crystal & space group & functional & result \\
\hline
orthorhombic strontium palladium gallium oxide (SrPdGa2O6) & Pnma & ML-r²SCAN & energy of formation -1.9 eV per atom \\
CaYGaSi3Rh3 & I4mm & ML-r²SCAN & bulk modulus 122 GPa \\